According to ML-r2SCAN+rVV10 shifted to the HSE06 gap, triclinic C$_{10}$H$_{16}$N$_2$Ca$_4$ (P$\bar{1}$, no. 2) has a threshold energy for direct absorption of 1 per micrometer of 3.88 eV.

According to ML-r2SCAN+rVV10 shifted to the HSE06 gap, tetragonal As$_2$Li$_3$Na$_2$Rb (P4$_2$/mnm, no. 136) has a threshold energy for direct absorption of 1 per micrometer of 1.45 eV.

According to ML-r2SCAN+U+rVV10 shifted to the HSE06 gap, monoclinic Cl$_6$NiV$_2$ (C2/m, no. 12) has a threshold energy for direct absorption of 1 per micrometer of 3.26 eV.

According to ML-r2SCAN shifted to the HSE06 gap, PbSi4O9 (C2) has a threshold energy for direct absorption of 1 per micrometer of 6.22 eV.

According to ML-r2SCAN+U shifted to the HSE06 gap, orthorhombic CeCsFeO$_4$ (Imma, no. 74) has a threshold energy for direct absorption of 1 per micrometer of 3.43 eV.

At the ML-r2SCAN+U shifted to the HSE06 gap level, monoclinic Cs$_2$F$_6$MnNa (C2/m, no. 12) shows a threshold energy for direct absorption of 1 per micrometer of 5.11 eV.

According to ML-r2SCAN shifted to the HSE06 gap, monoclinic LuO$_8$RbW$_2$ (C2/c, no. 15) has a threshold energy for direct absorption of 1 per micrometer of 5.19 eV.

At the ML-r2SCAN shifted to the HSE06 gap level, monoclinic Cu$_3$H$_2$O$_{10}$W$_2$ (P2$_1$/c, no. 14) shows a threshold energy for direct absorption of 1 per micrometer of 4.03 eV.

According to ML-r2SCAN+rVV10 shifted to the HSE06 gap, monoclinic Cs$_2$Na$_2$Te$_4$Th (C2/m, no. 12) has a threshold energy for direct absorption of 1 per micrometer of 2.56 eV.

At the ML-r2SCAN+rVV10 shifted to the HSE06 gap level, K4HF3 (Pm-3m) shows a threshold energy for direct absorption of 1 per micrometer of 5.85 eV.

At the ML-r2SCAN+rVV10 shifted to the HSE06 gap level, C10Na10Br2Cl6O2Zn (P21/m) shows a threshold energy for direct absorption of 1 per micrometer of 4.29 eV.

At the ML-r2SCAN shifted to the HSE06 gap level, orthorhombic Au$_2$O$_{16}$S$_4$Sr (Fddd, no. 70) shows a threshold energy for direct absorption of 1 per micrometer of 3.70 eV.